Estimates for ideal, clean interfaces

## CaGa<sub>2</sub>As<sub>2</sub> (10-14)/RbLuO<sub>2</sub> (10-14) interface
ML-predicted r²SCAN+rVV10 results
ideal work of separation: 0.74 J/m^2

## V<sub>2</sub>GaC (10-10)/indium nitride (11-20) interface
ML-predicted r²SCAN+rVV10 results
remark: this method failed a lab check: work of separation
ideal work of separation: 1.66 J/m^2

## Pb(001) on Al-ended AlB2(0001) (aluminium diboride structure)
ML-predicted r²SCAN+rVV10 results
remark: this method has passed no lab check, and failed one on pairs that react
ideal work of separation: 1.02 J/m^2

## VNi<sub>3</sub> (101)/silica (101) (P4<sub>1</sub>2<sub>1</sub>2) interface
ML-predicted r²SCAN+rVV10 results
remark: this method failed a lab check: work of separation
ideal work of separation: 2.65 J/m^2

## platinum (111) in contact with zinc metatitanate (0001)
ML-predicted r²SCAN+rVV10 results
remark: this method failed a lab check: a work of adhesion's change between two substrates
ideal work of separation: 1.18 J/m^2

## HfIr<sub>3</sub> (100)/tin(IV) fluoride (001) interface
ML-predicted r²SCAN+rVV10 results
remark: this method failed a lab check: work of separation
ideal work of separation: 1.58 J/m^2

## vanadium (110) in contact with tungsten disilicide (101)
ML-predicted r²SCAN+rVV10 results
remark: this method has passed no lab check, and failed one on pairs that react
ideal work of separation: 4.55 J/m^2

## silicon carbide (110) (F-43m)/Ca<sub>4</sub>As<sub>2</sub>O (001) interface
ML-predicted r²SCAN+rVV10 results
ideal work of separation: 1.84 J/m^2

## Li3Sb(111) (Fm-3m) with an Ag2BaSnSe4(010) (I222) overlayer
ML-predicted r²SCAN+rVV10 results
ideal work of separation: 0.53 J/m^2

## Ir<sub>3</sub>Si (001)/calcium tungstate (001) interface
ML-predicted r²SCAN+rVV10 results
remark: this method failed a lab check: work of separation
ideal work of separation: 1.11 J/m^2

## lanthanum monotelluride (100)/chromium monoboride (010) interface
ML-predicted r²SCAN+rVV10 results
ideal work of separation: 2.25 J/m^2

## LiGa (111)/neodymium monotelluride (100) interface
ML-predicted r²SCAN+rVV10 results
ideal work of separation: 0.82 J/m^2